- Al2CuGaO5 (Pmmm): ML-HSE06 estimated energy gap 3.01 eV
- Pt2TiGe (I4/mmm): ML-r2SCAN bulk modulus B 202 GPa
- N2STiZr (Immm): ML-r2SCAN estimated energy gap 0.72 eV
- Pbcn MgNb2O6(100)/I-42d AgInSe2(110) interface: ML-r²SCAN+rVV10 (remark: this method failed a lab check) work of interfacial separation 0.80 J/m2
- amorphous Si78Ca22 oxynitride with 17% N: ML-r²SCAN+rVV10 (remark: a learned potential made the glass) formation energy per atom -2.71 eV per atom
- Si2Lu2O7 gate dielectric on GaN: ML-r²SCAN with hybrid band edges (remark: a learned potential made the glass; this method failed a lab check) CBO (Si2Lu2O7 minus GaN) 2.79 eV
- Ba4IrO16Sn11 (P1), Ir_i center: ML-r²SCAN with HSE06 band edges (remark: further charges may be stable) acceptor level (0/-1) above Ev 1.07 eV
- P21/c NdSe2(100) on Pm-3m BaSnO3(100), fit 3: ML-r²SCAN+rVV10 with HSE06 band edges (remark: 4f levels left out) ΔEv (NdSe2 relative to BaSnO3) 2.94 eV
- Ir2ScTi (P4/mmm), (001) surface plane: ML-r2SCAN H adsorption energy (r2SCAN) -0.70 eV
- Mg4S5Zn (I-4m2): ML-r2SCAN r2SCAN-BTE orientationally averaged lattice thermal conductivity at 300 K in the isotopically pure limit 17.9 W/mK
- B3Hf4Mg2N3 (Cmcm), (310) surface plane: ML-r2SCAN electron work function 3.50 eV
- CuNbPtS4 (I-4): ML-HSE06 formation energy from the elements -0.67 eV per atom
- Pa3RuSn3Tc2 (P-62m): ML-r2SCAN modulus of rigidity 44.0 GPa
- BFeO3 (R-3c), Va_Fe center, in the growth that favours it most: ML-r²SCAN with HSE06 band edges (remark: further charges may be stable) formation energy with the Fermi level at midgap 4.00 eV
- AlCaNO (P-1), (010) surface plane: ML-r2SCAN IP 3.48 eV
- single-layer WSe2 in contact with Zr(10-10): ML-r²SCAN+rVV10 work per unit area to rigidly separate the interface 1.71 J/m2
- BaCo2F12Ni2Sn (P312), at 300 K: ML-r²SCAN+U monoisotopic lattice thermal conductivity 1.54 W/mK
- AlBaMg2Sb3 (Ama2), temperature: 300: ML-r²SCAN+rVV10 r2SCAN-BTE orientationally averaged lattice thermal conductivity at 300 K in the isotopically pure limit 1.75 W/mK
- InRhZr2 (Fm-3m): ML-r2SCAN plasma energy ħω_p 3.82 eV
- FeIn4La (Cmcm), neutral Va_La center, La-rich: ML-r2SCAN formation enthalpy 2.78 eV
- amorphous As42Ge28S30: ML-r2SCAN (remark: a learned potential made the glass) static dielectric constant 13.7
- AsCl12F5Po3 (Pbcn): ML-r²SCAN+rVV10 hole effective mass 4.1 mₑ
- single-layer Sb2Te3 in contact with NiSi2(111): ML-r²SCAN+rVV10 work per unit area to rigidly separate the interface 0.59 J/m2
- single-layer ZrSe2 in contact with Zn(10-10): ML-r²SCAN+rVV10 with HSE06 band edges (remark: this method failed a lab check) Ec − EF at the interface 0.26 eV
- LaPtPdP2 (P4/nmm): ML-r2SCAN formation energy from the elements -1.15 eV per atom
- Al11Cd5LiSe12Te10 (P63mc): ML-r²SCAN+rVV10 bulk modulus B 35.3 GPa
- ReB2 on top of GaP(001): ML-r2SCAN interfacial energy σ 2.58 J/m2
- Hf5Pd3 (P4/mmm), (112) surface plane: an ML model of the study of adsorption in HSE06 (starting from r²SCAN+rVV10's structures) E_ads of CO (HSE06) -3.19 eV
- VN on top of ZnO(10-10): ML-r²SCAN with HSE06 band edges (remark: this method failed a lab check) Ec − EF at the interface -0.07 eV
- Ba2CuIr (R3m), (01-15) surface plane: ML-PBEsol electron work function 2.52 eV
- K0.5Ag0.5NbO3/KTa0.25Nb0.75O3 heterojunction on LaScO3(001): an ML model of a dielectric-dependent hybrid + spin-orbit coupling (remark: this method failed a lab check) ΔEc (KTa0.25Nb0.75O3 relative to K0.5Ag0.5NbO3) 0.02 eV
- Pb2Sb (P63/mmc), (21-30) surface plane: ML-r2SCAN specific surface energy 0.33 J/m2